Estimated by a model fitted to DFT

Compound	Symmetry	Case	Theory	Remark	Result
c-silicon	-	complex of a vanadium interstitial and a N interstitial	surrogate HSE06 hybrid DFT	shallow levels aren't counted	transition level above valence band (+1/0) 0.7 eV
HfSiO4	I41/amd	vacancy of O next to interstitial Ni	estimated HSE06 hybrid DFT	shallow levels aren't counted	transition level above valence band (+3/+2) 1.71 eV
sapphire (aluminum oxide)	-	(Oᵢ–Zn_Al) defect complex	surrogate HSE06 hybrid DFT	shallow levels aren't counted	transition level above valence band (-1/-3) 4.65 eV
ordered Hf₀.₅Zr₀.₅O₂	Pc, no. 7	(Zn_Hf–Ta_Hf) defect complex, ordered alloy	ML-estimated HSE06 hybrid DFT	shallow levels aren't counted	transition level above valence band (-3/-5) 5.38 eV
rhombohedral LaAlO3	R-3c	Ca on Al's site next to W on Al's site	surrogate HSE06 hybrid DFT	shallow levels aren't counted	transition level above valence band (+4/+3) 0.02 eV
cubic BAs	F-43m	Ta on B's site next to interstitial H	ML-estimated HSE06 hybrid DFT	shallow levels aren't counted	transition level above valence band (+1/0) 1.23 eV
monoclinic hafnia	P2₁/c, no. 14	(Cuᵢ–P_O) defect complex	ML-HSE06 hybrid DFT	shallow levels aren't counted	transition level above valence band (+1/0) 2.58 eV
C	Fd-3m	interstitial Fe next to interstitial Fe	estimated HSE06 hybrid DFT	shallow levels aren't counted	transition level above valence band (+1/0) 3.18 eV
beta-gallium(III) oxide	-	(Si_Ga–Mn_Ga) defect complex	estimated HSE06 hybrid DFT	shallow levels aren't counted	transition level above valence band (+1/0) 2.36 eV
4H-SiC	P63mc	Au on C's site next to interstitial N	ML-predicted HSE06 hybrid DFT	shallow levels aren't counted	transition level above valence band (0/-1) 1.82 eV
cubic Sc2O3	Ia-3	vacancy of Sc next to a vacancy of Sc	estimated HSE06 hybrid DFT	shallow levels aren't counted	transition level above valence band (-2/-3) 2.2 eV
tungstenite (tungsten disulphide)	P6₃/mmc, no. 194	complex of a vanadium interstitial and a Cl interstitial	ML-estimated HSE06 hybrid DFT	shallow levels aren't counted	transition level above valence band (+1/0) 0.95 eV
alpha-quartz germania	-	(Y_Ge–Mg_Ge) defect complex	surrogate HSE06 hybrid DFT	shallow levels aren't counted	transition level above valence band (-1/-2) 3.83 eV
monoclinic zirconium dioxide	P2₁/c, no. 14	(Oᵢ–C_O) defect complex	ML-estimated HSE06 hybrid DFT	shallow levels aren't counted	transition level above valence band (+4/+2) 2.6 eV
hexagonal boron nitride	-	(Naᵢ–O_N) defect complex	surrogate HSE06 hybrid DFT	shallow levels aren't counted	transition level above valence band (+1/0) 3.29 eV
disilicon dinitride oxide	Cmc2₁, no. 36	(Mnᵢ–Hᵢ) defect complex	ML-estimated HSE06 hybrid DFT	shallow levels aren't counted	transition level above valence band (+3/+2) 0.98 eV
bixbyite In2O3	Ia-3	I on O's site next to Te on O's site	ML-HSE06 hybrid DFT	shallow levels aren't counted	transition level above valence band (+7/+5) 0.31 eV
zirconium orthosilicate	I4₁/amd, no. 141	(Zn_Si–Ag_Zr) defect complex	ML-predicted HSE06 hybrid DFT	shallow levels aren't counted	transition level above valence band (+1/0) 0.39 eV
beta-silicon nitride	-	(Ti_Si–Lu_Si) defect complex	estimated HSE06 hybrid DFT	shallow levels aren't counted	transition level above valence band (0/-1) 0.9 eV
calcium fluoride	Fm-3m, no. 225	(V_F–B_Ca) defect complex	ML-estimated HSE06 hybrid DFT	shallow levels aren't counted	transition level above valence band (+2/0) 6.76 eV
wurtzite aluminum nitride	-	(La_Al–As_N) defect complex	ML-HSE06 hybrid DFT	shallow levels aren't counted	transition level above valence band (+3/+2) 0.69 eV
zinc blende Si₀.₅Ge₀.₅	-	(Ta_Si–N_Si) defect complex, ordered alloy	estimated HSE06 hybrid DFT	shallow levels aren't counted	transition level above valence band (+1/0) 0.28 eV
2H-molybdenum disulphide	P6₃/mmc, no. 194	(Ta_Mo–Re_Mo) defect complex	estimated HSE06 hybrid DFT	shallow levels aren't counted	transition level above valence band (0/-1) 1.42 eV
wurtzite gallium(III) nitride	-	(V_Ga–Mg_Ga) defect complex	ML-predicted HSE06 hybrid DFT	shallow levels aren't counted	transition level above valence band (-3/-4) 2.92 eV